At the ML-r²SCAN+rVV10 level, the interface between Al3Sc(111) and HfC(110) (rock salt type) shows a vertical distance across the interface of 2.0 Å. According to ML-r²SCAN+rVV10, Ir(111) on Ti-ended Ti3SiC2(0001) (312 MAX structure) has a vertical distance across the interface of 2.2 Å. At the ML-r²SCAN+rVV10 level, the interface between CuZn(110) and SiO2(110) (rutile structure) shows a vertical distance across the interface of 2.1 Å. According to ML-r²SCAN+rVV10, Ag(111) on TiN(110) (rock salt structure) has a vertical distance across the interface of 2.4 Å. According to ML-r²SCAN+rVV10, the interface between Au(001) and Li3PO4(110) (lithiophosphate type) has a vertical distance across the interface of 2.4 Å. According to ML-r²SCAN+rVV10, CuPd(110) on B-ended MgB2(0001) (aluminium diboride structure) has a vertical distance across the interface of 1.8 Å. According to ML-r²SCAN+rVV10, the interface between Pd(001) and ThO2(111) (fluorite type) has a vertical distance across the interface of 2.0 Å. At the ML-r²SCAN+rVV10 level, RuAl(110) on Ti-ended PbTiO3(100) (tetragonal perovskite structure) shows a vertical distance across the interface of 1.9 Å. According to ML-r²SCAN+rVV10, the interface between Ag(001) and Zr-terminated CaZrO3(010) (orthorhombic perovskite type) has a vertical distance across the interface of 2.3 Å. According to ML-r²SCAN+rVV10, the interface between Co(0001) and WC-terminated W2C(110) (ζ-Fe2N type) has a vertical distance across the interface of 1.4 Å. At the ML-r²SCAN+rVV10 level, the interface between Pb(001) and B-terminated NbB2(0001) (aluminium diboride type) shows a vertical distance across the interface of 2.4 Å. At the ML-r²SCAN+rVV10 level, Cd(0001) on NaTaO3(010) (orthorhombic perovskite structure) shows a vertical distance across the interface of 2.6 Å. According to ML-r²SCAN+rVV10, the interface between RuAl(110) and Sr-terminated SrVO3(001) (cubic perovskite type) has a vertical distance across the interface of 2.7 Å. According to ML-r²SCAN+rVV10, the interface between Pd(111) and Ta-terminated TaN(10−12) (tungsten carbide structure) has a vertical distance across the interface of 1.8 Å. According to ML-r²SCAN+rVV10, the interface between In(101) and Sc2Si2O7(111) (thortveitite type) has a vertical distance across the interface of 2.5 Å. At the ML-r²SCAN+rVV10 level, Re(0001) on HfO2(100) (polar orthorhombic hafnia structure) shows a vertical distance across the interface of 1.6 Å. According to ML-r²SCAN+rVV10, the interface between Be(0001) and N-terminated TaN(11−21) (ε-TaN structure) has a vertical distance across the interface of 1.2 Å. According to ML-r²SCAN+rVV10, the interface between Cu(111) and Sr-terminated SrZrO3(010) (orthorhombic perovskite type) has a vertical distance across the interface of 2.4 Å. At the ML-r²SCAN+rVV10 level, the interface between V(110) and TaB(111) (CrB type) shows a vertical distance across the interface of 1.7 Å. At the ML-r²SCAN+rVV10 level, Sn(100) on Cu2O(111) (cuprite structure) shows a vertical distance across the interface of 2.0 Å. At the ML-r²SCAN+rVV10 level, TiAl(101) on NiSi2(110) (fluorite structure) shows a vertical distance across the interface of 2.1 Å. At the ML-r²SCAN+rVV10 level, Rh(001) on ZrC(001) (rock salt structure) shows a vertical distance across the interface of 1.8 Å. At the ML-r²SCAN+rVV10 level, the interface between Pt3Sn(111) and VB(101) (CrB type) shows a vertical distance across the interface of 1.7 Å. At the ML-r²SCAN+rVV10 level, Cr(110) on Zr-ended SrZrO3(010) (orthorhombic perovskite structure) shows a vertical distance across the interface of 1.6 Å.